Source of all values: a machine-learned model estimating the named method's output, not calculations or measurements. Some random noise has been added.

Evaluating the overall cluster binding energy (all species neutral, positive when more stable than the fully separated parts) for a monovacancy with two Zn and one Se substituted in its first shell in germanium with ML-HSE06 gives 4.4 eV.
The table lists the ML-HSE06 interstitial-to-cluster binding energy for the Ti interstitial attached to a complex of one vacancy and four Te on adjoining lattice sites in Si (remark: all defects neutral) as about 0.0 eV.
Entry for the P_O substitutional defect with substitutional Cr on the Ti site as its nearest neighbour in anatase TiO2: ML-HSE06 binding energy (separated minus paired, all defects neutral) = 1.44 eV.
Based on ML-r2SCAN, the dopant segregation energy (best interface site relative to the semiconductor interior, negative if the interface is preferred) for Te occupying one Si site placed at the amorphous Ta0.8B0.2O2.3-on-Si3Ge(001) interface (remark: an idealized interface; a learned potential made the glass) is estimated at -1.6 eV.
For reference, the ML-HSE06 capture energy (drop in energy on adding one neutral interstitial to the neutral cluster) for a vacant site bordered by four C in substitutional positions in Si (Fd-3m) with Pd at an interstitial site attached is about 1.7 eV.
If ML-r2SCAN is used for the Zr interstitial at the buried interface of YRh-covered Si(001) (remark: an idealized interface), the resulting interface segregation energy is -2.8 eV.
The ML-r2SCAN data give the segregation energy (dopant energy at the best interface site minus that inside the semiconductor) for the Cr interstitial at an interface site in the Sn (white tin)/Si(111) stack (remark: an idealized interface) as -0.6 eV.
Property: neutral binding energy (referenced to the two isolated neutral defects, positive if pairing is favoured); system: the V_Ga defect and Re on the In sublattice side by side in InGaAs2 (P-4m2); ML-HSE06 value: about 0.9 eV.
Using ML-HSE06, we find that the pair stabilization energy (energy saved by combining two neutral defects into a neutral complex) for Mn occupying one Si site in the first coordination shell of the Ge-on-Si substitution in zircon, ZrSiO4 is 0.5 eV.
Result for Ir(111) on B-type pentoxide-type Ta2O5(111) with an amount of P equivalent to 0.62 ML where the two meet (remark: this method failed a lab check: a work of adhesion's change between two substrates), ML-r2SCAN+rVV10 level, relaxed work of separation (cost per unit area of detaching the film, with the impurity on the more favourable face): 0.7 J/m2.
Using ML-HSE06, we find that the pairwise binding energy for one Re atom in place of a host Si atom in the first coordination shell of a single Zn atom replacing Si in SiGe, ordered as zinc blende (the real alloy is random) (remark: all defects neutral) is 0.4 eV.
We consider an interstitial Mo atom attached to a single Zn3V defect in Si, for which the ML-HSE06 interstitial binding energy (relative to the existing neutral cluster and a distant neutral interstitial, positive if bound) is 2.1 eV.
The entry for an interface holding 9.2 F atoms per square nanometre between Rh(001) and HfO2(-111) (baddeleyite structure) (remark: this method failed a lab check: a work of adhesion's change between two substrates) records the ML-r2SCAN+rVV10 work of separation (relaxed, with the impurity staying on whichever surface gives the lower energy) as 1.9 J/m2.
